## Cu4Al (space group P21/m)
ML-r2SCAN meta-GGA results
r.m.s. Fermi speed: 10 ×10⁵ m/s

## tetragonal GaPd9Hf2 (space group P4/mmm, no. 123)
ML-r2SCAN meta-GGA results
r.m.s. Fermi speed: 5.1 ×10⁵ m/s

## tetragonal IrCo2Hf (space group P4/mmm, no. 123)
ML-r2SCAN meta-GGA results
r.m.s. Fermi speed: 3.9 ×10⁵ m/s

## hexagonal Sc4BrC2S (space group P-6m2, no. 187)
ML-r2SCAN meta-GGA results
r.m.s. Fermi speed: 4.5 ×10⁵ m/s

## Ba3Ga2As9 (space group P4/nmm)
ML-r2SCAN meta-GGA results
r.m.s. Fermi speed: 4.7 ×10⁵ m/s

## tetragonal La2Pt4Ge3Bi (space group P-4m2, no. 115)
ML-r2SCAN meta-GGA results
r.m.s. Fermi speed: 5.1 ×10⁵ m/s

## triclinic AlNiZr2Ge2 (space group P-1, no. 2)
ML-r2SCAN meta-GGA results
r.m.s. Fermi speed: 3.3 ×10⁵ m/s

## orthorhombic Ga3Co2Sc3 (space group Cmcm, no. 63)
ML-r2SCAN meta-GGA results
r.m.s. Fermi speed: 2.5 ×10⁵ m/s

## orthorhombic Ti2FeNb2 (space group Immm, no. 71)
ML-r2SCAN meta-GGA results
r.m.s. Fermi speed: 2.9 ×10⁵ m/s

## tetragonal Rh15PdZn9Y14 (space group P-4m2, no. 115)
ML-r2SCAN meta-GGA results
r.m.s. Fermi speed: 4.3 ×10⁵ m/s

## tetragonal Zn2Re2Sc (space group I4/mmm, no. 139)
ML-r2SCAN meta-GGA results
r.m.s. Fermi speed: 5.2 ×10⁵ m/s

## Y4ScTe7 (space group Cm)
ML-r2SCAN meta-GGA results
r.m.s. Fermi speed: 4.5 ×10⁵ m/s